AlP0.375Sb0.625/Hg0.5Cd0.3125Mg0.1875Se on InP(001) by ML-HSE06 + spin-orbit coupling (remark: this method failed a lab check) -> conduction-band offset (second layer minus the first layer) -1.17 eV
bilayer Pt(OH)2 by ML-r2SCAN+rVV10 (remark: this method failed a lab check) -> work of separation W_sep 0.723 J m⁻²
Mo2S3 on ZnO(0001) by ML-r2SCAN with HSE06 band edges (remark: this method failed a lab check) -> n-type barrier height -0.61 eV
amorphous Si0.44Ta0.37Al0.19O2.09 by ML-r2SCAN (remark: a learned potential made the glass) -> estimated band gap including tail states 3.78 eV
monoclinic CsGa3S5 in P21/c by ML-r2SCAN+rVV10 -> bulk modulus 23.1 GPa
amorphous Al84La16 oxide by ML-r2SCAN+rVV10 (remark: a learned potential made the glass) -> mass per unit volume 3.83 g/cm^3
amorphous N70Al16Ti14 oxide by ML-r2SCAN+rVV10 (remark: a learned potential made the glass) -> Young's modulus of elasticity 46.3 GPa
Al(001)/LaInO3(100) (orthorhombic perovskite type) stack by ML-r2SCAN+rVV10 with HSE06 band edges -> n-type barrier height 0.76 eV
amorphous SiO2–HfO2 dielectric stack incorporating a layer of Ce–Nb–O with cation fractions of 50% Ce and 50% Nb by ML-r2SCAN (remark: a learned potential made the glass; this method failed a lab check; the HfO2 is largely crystalline) -> change in threshold voltage -0.437 V
KMgBe3F9 in P-1 by ML-r2SCAN -> static dielectric constant κ 4.72
β-sodium borohydride in P42/nmc, substitutional Sr on the Na site by ML-DD-RSH-CAM (remark: further charges may be stable) -> (0/−) defect level above the top of the valence band 8.74 eV
hexagonal Cu3Ta7O19 in P63/mcm by ML-r2SCAN+U (remark: without LO-TO splitting) -> maximum zone-center phonon frequency (no LO-TO splitting) 956 cm-1
In(110) (I4/mmm) grown on NbP(101) (I41md), fit 3 by ML-r2SCAN+rVV10 (remark: this method failed a lab check) -> W_sep 1.90 J m⁻²
orthorhombic HfCo5B2 in Immm by ML-r2SCAN -> plasma frequency ωp 3.46 eV
monoclinic La2MnHfO6 in P21/c by ML-HSE06 -> high-frequency dielectric constant 4.32
monoclinic Ca2MnO3 in C2/c by ML-r2SCAN+U -> effective hole mass 8.2 m_e